## GaAs0.375P0.625/Al0.5625Ga0.4375P0.8125Sb0.1875 on GaAs(001)
ML-HSE06+SOC results
remark: this method failed a lab check
band offset CBM(Al0.5625Ga0.4375P0.8125Sb0.1875) − CBM(GaAs0.375P0.625): -0.22 eV